Properties predicted by machine learning for materials that may not exist (not first-principles results).

CsYGeSe3 (space group P21/m), interstitial Y
functional: ML-r2SCAN+rVV10 with HSE06 band edges
remark: further charges may be stable
transition level above valence band (+1/0): 1.5 eV

BaTiO3 (space group C2221), N on O's site
functional: ML-DD-RSH-CAM
remark: further charges may be stable
transition level above valence band (+1/0): 2.1 eV

Rb4Re2O9 (space group C2), O on Rb's site
functional: ML-DFT-HSE06
remark: further charges may be stable
transition level above valence band (+1/0): 1.7 eV

monoclinic Na2ZnTi5O12 (space group P2/c), Na monovacancy (V_Na)
functional: ML-DD-RSH-CAM
remark: further charges may be stable
transition level above valence band (+1/0): 1.2 eV

orthorhombic BaZrS3 (space group Pnma), substitutional Rb impurity at the Ba site (Rb_Ba)
functional: ML-r2SCAN+rVV10 with HSE06 band edges
remark: further charges may be stable
transition level above valence band (+1/0): 0.3 eV

monoclinic Hf3SnO8 (space group P2), substitutional Fe impurity at the Hf site (Fe_Hf)
functional: ML-DFT-HSE06
remark: further charges may be stable
transition level above valence band (+1/0): 0.9 eV

ScOCl (space group Pmmn), N on O's site
functional: ML-r2SCAN+rVV10 with HSE06 band edges
remark: further charges may be stable
transition level above valence band (+1/0): 1.3 eV

monoclinic Na2HfS3 (space group P21/m), S monovacancy (V_S)
functional: ML-DD-RSH-CAM
remark: further charges may be stable
transition level above valence band (+1/0): 2.9 eV

SnTeS (space group P3m1), Sn vacancy
functional: ML-DFT-HSE06
remark: further charges may be stable
transition level above valence band (+1/0): 0.4 eV

monoclinic GeO2 (space group P21/c), O interstitial (O_i)
functional: ML-r2SCAN with HSE06 band edges
remark: further charges may be stable
transition level above valence band (+1/0): 1.2 eV

trigonal Na2Ti4O9 (space group P-3c1), substitutional Nb impurity at the Ti site (Nb_Ti)
functional: ML-DD-RSH-CAM
remark: further charges may be stable
transition level above valence band (+1/0): 4.9 eV

pyrite-type RuTe2, Li at an interstitial site (Li_i)
functional: ML-DFT-HSE06
remark: further charges may be stable
transition level above valence band (+1/0): 0.8 eV

monoclinic CaO2 (space group C2/c), H at an interstitial site (H_i)
functional: ML-r2SCAN with HSE06 band edges
remark: further charges may be stable
transition level above valence band (+1/0): 1.2 eV

monoclinic GeAsSe (space group C2/m), substitutional N impurity at the Se site (N_Se)
functional: ML-r2SCAN+rVV10 with HSE06 band edges
remark: further charges may be stable
transition level above valence band (+1/0): 0.2 eV

La2SiO5 (space group P21/c), Zr on La's site
functional: ML-r2SCAN with HSE06 band edges
remark: further charges may be stable
transition level above valence band (+1/0): 5.3 eV

monoclinic HfSnO3 (space group P21/m), substitutional K impurity at the Sn site (K_Sn)
functional: ML-DFT-HSE06
remark: further charges may be stable
transition level above valence band (+1/0): 0.3 eV